Estimates, from a fitted model

For each compound: ML-estimated band gap [electron-volts]; ML-estimated zero-frequency dielectric constant
Eu1.9Sr0.1O3 | 3.99, 18.6
Ag2 K2 S4 Sc1 | 2.36, 11.4
Mg1.6Ti0.4N2 | 2.60, 13.1
Sr2.53Ca0.47Cu2Cl2O4 | 1.51, 11.3
Ca2Cu0.8Ni0.2O2Cl2 | 2.08, 8.9
As4 Ca1 Mg2 Mn2 Na2 | 0.97, 15.5
Sn4SeBr6 (C2/m) | 2.47, 36.1
GaSb0.94Bi0.06 | 0.54, 16.4
Mg2 Sb1 | 0.50, 24.6
Bi1 Cd1 I1 S2 | 1.75, 35.6
La9Pr3Sb8O21 | 1.28, 23.5
K1 La1 O4 Zr1 (P4/nmm) | 5.24, 23.0
Ti0.8Zr0.2S2 | 0.76, 108
Ba1 F1 N1 Zn1 | 2.44, 15.9
Cd0.88Zn0.12Te0.96Se0.04 | 1.55, 10.2
In1 K1 O2 | 3.81, 10.4